{"compound": "Mg5P4 (magnesium phosphide)", "space_group": "Cmce", "method": "ML-r²SCAN and r²SCAN+rVV10", "electronic permittivity": 8.7}
{"compound": "Zn3(PO4)2", "space_group": "R-3m", "method": "ML-DFT-HSE06", "electronic permittivity": 3.11}
{"compound": "Tl3OsCl6 (thallium osmium chloride)", "space_group": "P6/mmm", "method": "ML-r²SCAN+U and HSE06", "electronic permittivity": 4.28}
{"compound": "francisite-type BiCu3O2(SeO3)2Br", "method": "ML-DFT-HSE06", "electronic permittivity": 4.18}
{"compound": "Zn15BeTa8N24 (zinc beryllium tantalum nitride)", "space_group": "P1", "method": "ML-DFT-r2SCAN", "electronic permittivity": 6.18}
{"compound": "Be3Mn4Ge3O12Te", "space_group": "P-43n", "method": "ML-DFT-HSE06", "electronic permittivity": 3.29}
{"compound": "LuOBr", "space_group": "P4/nmm", "method": "ML-DFT-r2SCAN", "electronic permittivity by r2SCAN": 4.06}
{"compound": "CsGaI4", "space_group": "Pnma", "method": "ML-r²SCAN+U+rVV10 and HSE06", "electronic permittivity": 3.54}